Output of a DFT surrogate for known or invented materials (not calculations).

When the InP/InAs<sub>0.5625</sub>P<sub>0.1875</sub>Sb<sub>0.25</sub> heterojunction, coherently strained to (110)-oriented InSb is calculated with ML-HSE06+SOC (remark: this method failed a lab check), the ΔE<sub>c</sub> (second layer relative to the first layer) is -0.11 eV.